Estimates from a network trained on simulations for known or invented materials (not calculations):

ML-r2SCAN+rVV10 run on I1 Sn1 Te2 (Pmmn) finished: total magnetic moment per atom = 0.000 μB per atom
ML-r2SCAN+U run on Cr1 Hf1 O6 Ta1 (P42nm) finished: largest magnetic moment from the spin density integrated over an atomic sphere = 2.43 μ_B
ML-r2SCAN run on Co3 Ge8 La5 Ru3 (P3m1) finished: density = 7.72 g/cm³
ML-r2SCAN run on As2 La1 Pt2 Zr1 (P-3m1) finished: width of the energy range where the principal components of Re ε differ in sign = 0.000 eV
ML-HSE06 run on (001) Ge2 O7 Sc2 surface (P21/c), from the bulk band edges finished: electron affinity (EA) = 2.94 eV
ML-r2SCAN run on Pt6 Sc9 Ti35 W7 (P1) finished: luminous transmittance of a 10 nm thick film = 20.5 %
ML-r2SCAN+rVV10 shifted to the HSE06 gap run on Cs2MgBrCl3 (I4mm) finished: photovoltaic efficiency limit of a 0.5 μm film from direct optical transitions = 0.0 %
ML-r2SCAN run on As1 La2 Na1 O6 (P21/c) finished: constant-volume specific heat (Cv, 298 K) = 0.414 J/g·K